Fm-3m Pb(100) on Pbca ZnAs(001)
functional: ML-r2SCAN+rVV10 with HSE06 band edges
remark: this method failed a lab check
Schottky barrier Φ$_n$: 0.72 eV

a-Sr–Bi–Al–Zr–O–N (15.3 at.% Sr, 15.3 at.% Bi, 11.7 at.% Al, 2.7 at.% Zr, 42.9 at.% O and 12.1 at.% N)
functional: ML-r2SCAN with HSE06's shift
remark: a learned potential made the glass; this method failed a lab check
predicted Tauc gap: 3.08 eV

monolayer GaS on Rh(110)
functional: ML-r2SCAN+rVV10 with HSE06 band edges
remark: this method failed a lab check
Schottky barrier Φ$_n$: 0.97 eV

Ba$_4$Sc$_2$Zn$_2$W$_3$O$_{16}$ (space group P$\bar{1}$)
functional: ML-r2SCAN+U
incompressibility: 163 GPa

Zr$_2$Zn$_2$Cu$_6$SnS$_{10}$(010) slab (space group Cc), from the bulk band edges
functional: ML-r2SCAN
VBM depth below vacuum: 5.32 eV

YSiTe$_3$ (space group R$\bar{3}$), native Te interstitial, at the allowed chemical potentials that minimize its formation energy
functional: ML-r2SCAN+rVV10 with HSE06 band edges
remark: further charges may be stable
defect formation energy at mid-gap: 1.49 eV

titanium copper phosphide (TiCu$_2$P$_2$) (space group P6$_3$/mmc), (10$\bar{1}$2) face
functional: ML-r2SCAN
electron work function: 4.66 eV

scandium titanium boride (Sc$_2$TiB$_5$) (space group P2$_1$/c)
functional: ML-r2SCAN
formation energy: -0.90 eV/atom

tetragonal BiOI (001)/cubic GaP (110) interface
functional: ML-r2SCAN+rVV10 with HSE06 band edges
valence band step from GaP to BiOI: -1.37 eV

Te$_8$Mo$_3$W$_3$Se$_4$ (space group P1)
functional: ML-r2SCAN+rVV10 and HSE06
ion-clamped dielectric constant: 13.4

indium zirconium fluoride (In$_2$ZrF$_{11}$) (space group Ibam)
functional: ML-r2SCAN
static ε$_r$: 9.5

Ca2TeSe5 (space group Cm)
functional: ML-r2SCAN and r2SCAN+rVV10
static ε$_r$: 23.6

Y-Rh compound YRh (space group Pm$\bar{3}$m)
functional: ML-r2SCAN
formation energy: -0.87 eV/atom

TiSiAsOF$_{11}$ (space group C2/m)
functional: ML-rev-vdW-DF2
predicted band gap: 3.58 eV

Fe-Co compound FeCo$_5$ (space group P$\bar{6}$2m)
functional: ML-PBEsol
resistivity ρ at 300 K: 3.95 μΩ cm

AuSbO3 (space group Fmmm)
functional: ML-r2SCAN
formation energy: -0.83 eV/atom